These calculated values have been blurred a little, so none is exact.

At the approximate HSE level, the shift of the band offsets (In0.5Ga0.5As less InP) for In0.5Ga0.5As on InP(001) with Cl incorporated interstitially at the interface (sheet concentration of 1.43×10¹⁴ atoms/cm²) (remark: a nearly equal site gives another shift) is -0.1 eV.
The entry for diffusion of Ti-site Al via Ti vacancies in anatase O2Ti (q = -5) (remark: The guest and the vacancy have formal charges of one sign, so they may repel, and be kept together only by the definition) records the approximate r²SCAN top of the highest hop in which the guest moves as 2.39 eV.
For reference, the approximate HSE conduction band offset (In0.25Ga0.75N less GaN) for the interface of In0.25Ga0.75N on GaN(0001) is -0.6 eV.
Density functional theory with approximate HSE puts the transition level below conduction band (0/-1) for an Al atom occupying a Hf lattice site adjacent to a Ta atom occupying a Hf lattice site in o-HfO2 (Pca21, No. 29) at about 1.66 eV.
Approximate r²SCAN predicts the segregation energy (from the interior of Si) for B in place of Ge or Si at the interface of Ge on Si(001) (1.69×10¹⁴ per cm²) to be about -0.41 eV.
With exchange and correlation described by approximate r²SCAN+rVV10 with HSE06 band edges, the hole barrier from the lower sheet into the upper for ZrS3 on In2Se3-oct (remark: this method failed a lab check: barrier for holes) is about -0.15 eV.
We consider B_Ge or B_Si at the Si0.75Ge0.25/Si(110) interface (sheet concentration of 1.19×10¹⁴ atoms/cm²) (remark: the alloy is an ordered stand-in), for which the approximate HSE energy relative to the main interface site (in place of Si, in the second atomic layer of Si0.75Ge0.25) is about 0.00 eV.
Question: For Ti_{i} migration in ordered zinc-blende In0.5Ga0.5As (q = +2, unpaired electrons: 2), what is the upper bound on the migration barrier (in all three dimensions) in approximate r²SCAN? Answer: 1.13 eV.
This section concerns In0.25Al0.5625Ga0.1875As/In0.375Al0.625As0.75Sb0.25 (substrate: InP(001)), whose hole barrier from the first layer into the second in approximate HSE06 with spin–orbit coupling is -0.06 eV.
Question: For a Cl atom occupying a Te lattice site adjacent to a vacant Te site in cubic CdTe (remark: the host may rearrange around Cl_Te–v_Te(-1)), what is the metastable transition level above valence band (0/-1) in approximate HSE? Answer: about 1.12 eV.
Density functional theory with approximate r²SCAN puts the activation energy of diffusion for diffusion of Al-site Nb via Al vacancies in fcc Al at 2.47 eV.
